ML-r²SCAN with HSE06 band edges gives N on O's site in ZnSb2O4 (P42/mbc) (remark: further charges may be stable) a transition level ε(0/-1) measured from the VBM of 1.21 eV.

ML-r²SCAN with HSE06 band edges predicts that Au2Ga in contact with germanium(111) (remark: this method failed a lab check) has an n-type barrier height of 0.71 eV.

ML-r²SCAN+U gives Sr4NiO5 (#166) (at T = 300 K) a lattice contribution to thermal conductivity in the isotopically pure limit of 3.5 W/m-K.

ML-r2SCAN meta-GGA gives Th2TiO6 (#182) an elastic shear modulus of 75 GPa.

ML-r²SCAN+rVV10 with HSE06 band edges gives the cubic tantalum nitride (100)/cubic barium telluride (100) contact (remark: this method failed a lab check) an n-type barrier height of 0.14 eV.

ML-r²SCAN+rVV10 gives a neutral hydrogen vacancy (VH) in C18H18BrFeN (#2) (H-rich growth conditions) an E_f of 1.63 eV.

ML-r2SCAN meta-GGA predicts that Lu12ScMn46In7Au5 (P4/mmm) has a plasma frequency of 1.70 eV.

ML-r²SCAN+rVV10 gives amorphous Si80Ge14Nb6 oxide (remark: a learned potential made the glass) a Young's modulus E of 61 GPa.